# Output of a DFT surrogate (not calculations)

Formula	Method	Interface energy E_int [J/m2]
Lu3Si5 on AlGaSb2(001)	ML-r²SCAN	0.42
VPt2 on InAs(001)	ML-r²SCAN	0.91
ZrN–AlP(110) interface	ML-r²SCAN	1.66
TiPt₈–H-terminated diamond(001) interface	ML-r²SCAN	1.88
ScCo–diamond(001) interface	ML-r²SCAN	3.01
V₃Pd–Ge(111) interface	ML-r²SCAN	0.33
IrSn–AlN(10-10) interface	ML-r²SCAN	2.27
LaCo5 on Si(111)	ML-r²SCAN	-0.66